Machine-learning estimates, not calculations

formula  space group  case  functional  remark  result
diamond cubic silicon  -  substitutional indium impurity paired with a substitutional zinc impurity  ML-HSE  shallow levels aren't counted  transition level above valence band (0/-1) 0.51 eV
wurtzite AlN  P63mc  Mg on Al's site next to Nb on Al's site  ML-predicted HSE  shallow levels aren't counted  transition level above valence band (+1/0) 3.49 eV
beta-Si3N4  P63/m  Al on Si's site next to Sn on Si's site  ML-estimated HSE  shallow levels aren't counted  transition level above valence band (-1/-3) 4.64 eV
3C-silicon carbide  F-43m, No. 216  palladium incorporated on the silicon sublattice paired with sulfur incorporated on the silicon sublattice  ML-predicted HSE  shallow levels aren't counted  transition level above valence band (0/-1) 2.23 eV
HfSiO4 (hafnium orthosilicate)  I4_1/amd, No. 141  beryllium incorporated on the hafnium sublattice paired with gallium incorporated on the hafnium sublattice  ML-predicted HSE  shallow levels aren't counted  transition level above valence band (-2/-3) 1.91 eV
monoclinic zirconium dioxide  -  strontium incorporated on the zirconium sublattice paired with the nickel interstitial  ML-estimated HSE  shallow levels aren't counted  transition level above valence band (+1/0) 1.22 eV
wurtzite gallium(III) nitride  -  hydrogen interstitial paired with the manganese interstitial  surrogate HSE  shallow levels aren't counted  transition level above valence band (0/-1) 3.09 eV
Si2N2O  Cmc21  Ba on Si's site next to interstitial Fe  ML-estimated HSE  shallow levels aren't counted  transition level above valence band (+1/0) 1.47 eV
zinc-blende GaSb  F-43m  Ag on Ga's site next to C on Sb's site  ML-estimated HSE  shallow levels aren't counted  transition level above valence band (-1/-2) 0.26 eV
diamond-cubic germanium  -  substitutional gold impurity paired with a substitutional zinc impurity  ML-predicted HSE  shallow levels aren't counted  transition level above valence band (-1/-2) 0.29 eV
theta-Al2O3  C2/m  In on Al's site next to Se on O's site  ML-predicted HSE  shallow levels aren't counted  transition level above valence band (+3/+2) 0.26 eV
InGaZnO4 (IGZO)  P2/m, No. 10  lutetium incorporated on the zinc sublattice paired with niobium incorporated on the zinc sublattice, an ordered alloy  estimated HSE  shallow levels aren't counted  transition level above valence band (+4/+3) 1.91 eV
C (carbon)  Fd-3m, No. 227  substitutional arsenic impurity paired with the nickel interstitial  ML-predicted HSE  shallow levels aren't counted  transition level above valence band (+1/0) 2.64 eV
ceria (cerium dioxide)  Fm-3m, No. 225  nitrogen incorporated on the oxygen sublattice paired with tungsten incorporated on the cerium sublattice  surrogate HSE  shallow levels aren't counted  transition level above valence band (0/-1) 3.25 eV
monoclinic gallium(III) oxide  -  cadmium incorporated on the gallium sublattice paired with lithium incorporated on the gallium sublattice  ML-HSE  shallow levels aren't counted  transition level above valence band (-1/-2) 1.91 eV
zinc-blende ZnSe  F-43m, No. 216  carbon incorporated on the selenium sublattice paired with a missing zinc atom  ML-HSE  shallow levels aren't counted  transition level above valence band (0/-2) 1.24 eV